Calculated results with some random noise added

{"formula": "baddeleyite-type hafnium oxide", "case": "N interstitial defect (N_i)", "xc": "approximate hybrid DFT (HSE06)", "remark": "N_i can rearrange into a lower defect", "charge-state transition level (+/0) referenced to the VBM [eV]": 2.64}
{"formula": "α-alumina", "case": "substitutional Mg on the Al site adjacent to an O monovacancy (MgAl–VO)", "xc": "approximate hybrid DFT (HSE06)", "binding energy Eb for Mg_Al^{-} + V_O^{2+} → (Mg_Al–V_O)^{+} (positive if bound) [eV]": 1.32}
{"formula": "diamond cubic silicon", "case": "Se substitutional adjacent to a Cl interstitial defect (Se_Si–Cl_i)", "xc": "approximate hybrid DFT (HSE06)", "binding energy Eb for Fermi level at the valence band maximum (positive if bound) [eV]": -0.01}